ML-r²SCAN predicts that Sr$_4$TiAg [C2/c] has a Drude plasma energy ħΩ_p of 1.58 eV.
an ML model of an optimally tuned hybrid with spin-orbit coupling gives RbAcTa2O7 [Imma] an estimated bandgap of 4.72 eV.
ML-r²SCAN predicts that a Hf$_2$Au contact to Si (100), with segregated As has a γ$_{int}$ of 0.41 J m⁻².
ML-HSE06 predicts that the (112) facet of HfSnF$_6$ [C2/m] (from the bulk band edges) has an E$_{vac}$ − E$_{VBM}$ of 8.01 eV.